Surrogate-model predictions for possibly hypothetical materials

Calculations on the Al1−xSrx (x = 0.125)/In0.25Al0.75As0.375P0.625 interface, (110) orientation, at the in-plane lattice constant of GaAs with ML-HSE06+SOC (remark: this method failed a lab check) yield a hole barrier from the first layer into the second of 0.2 eV.
Calculations on the AlxGa1−xAs (x = 0.125)/MgS1−xSex (x = 0.125) interface, (110) orientation, at the in-plane lattice constant of GaAs with ML-HSE06+SOC (remark: this method failed a lab check) yield a hole barrier from the first layer into the second of 2.4 eV.
With ML-HSE06+SOC, we obtain for the Si0.6875Ge0.1875Sn0.125/Si1−xGex (x = 0.09375) interface, (001) orientation, at the in-plane lattice constant of Si (remark: this method failed a lab check) a hole barrier from the first layer into the second of 0.6 eV.
With ML-HSE06+SOC, we obtain for Al0.125Ga0.875As0.125Sb0.875/InAs0.8125P0.1875 on GaSb(001) (remark: this method failed a lab check) a hole barrier from the first layer into the second of 0.5 eV.
Calculations on AlAs0.4375P0.5625/Sn on GaAs0.375P0.625(001) with ML-HSE06+SOC (remark: this method failed a lab check) yield a hole barrier from the first layer into the second of -1.7 eV.
Calculations on the InxAl1−xAs (x = 0.6875)/InAs1−xPx (x = 0.1875) interface, (110) orientation, at the in-plane lattice constant of InAs0.4375P0.5625 with ML-HSE06+SOC (remark: this method failed a lab check) yield a hole barrier from the first layer into the second of -0.1 eV.
Calculations on In0.4375Ga0.5625As/Al0.5Ga0.5As0.8125P0.1875 on ZnSe0.75Te0.25(110) with ML-HSE06+SOC (remark: this method failed a lab check) yield a hole barrier from the first layer into the second of 0.4 eV.
With ML-HSE06+SOC, we obtain for the InP1−xSbx (x = 0.4375)/In0.4375Al0.5Ga0.0625As0.25Sb0.75 interface, (001) orientation, at the in-plane lattice constant of GaSb (remark: this method failed a lab check) a hole barrier from the first layer into the second of -0.1 eV.
Calculations on the InAs1−xPx (x = 0.375)/In0.125Al0.6875Ga0.1875As interface, (001) orientation, at the in-plane lattice constant of GaAs with ML-HSE06+SOC (remark: this method failed a lab check) yield a hole barrier from the first layer into the second of 0.5 eV.
Calculations on Al0.3125Ga0.6875Sb/Hg0.3125Cd0.6875Se on ZnTe(110) with ML-HSE06+SOC (remark: this method failed a lab check) yield a hole barrier from the first layer into the second of 1.1 eV.
Calculations on the InxGa1−xSb (x = 0.5)/In0.125Al0.6875Ga0.1875As0.125P0.875 interface, (110) orientation, at the in-plane lattice constant of GaSb with ML-HSE06+SOC (remark: this method failed a lab check) yield a hole barrier from the first layer into the second of 1.0 eV.
Calculations on the ZnSe/Hg0.375Zn0.5Cd0.125S interface, (110) orientation, at the in-plane lattice constant of Ge with ML-HSE06+SOC (remark: this method failed a lab check) yield a hole barrier from the first layer into the second of 0.3 eV.
Calculations on Ge/Al0.25Ga0.75As0.4375P0.5625 on GaAs(001) with ML-HSE06+SOC (remark: this method failed a lab check) yield a hole barrier from the first layer into the second of 0.9 eV.
With ML-HSE06+SOC, we obtain for Al0.8125Ga0.1875N/CdO on AlN(0001) (remark: this method failed a lab check) a hole barrier from the first layer into the second of -1.1 eV.
With ML-HSE06+SOC, we obtain for the AlxGa1−xP (x = 0.375)/GaAs1−xSbx (x = 0.0625) interface, (001) orientation, at the in-plane lattice constant of GaAs (remark: this method failed a lab check) a hole barrier from the first layer into the second of -0.6 eV.
Calculations on the In0.1875Ga0.8125As0.5625P0.4375/In0.125Ga0.875As0.8125Sb0.1875 interface, (001) orientation, at the in-plane lattice constant of GaAs with ML-HSE06+SOC (remark: this method failed a lab check) yield a hole barrier from the first layer into the second of -0.5 eV.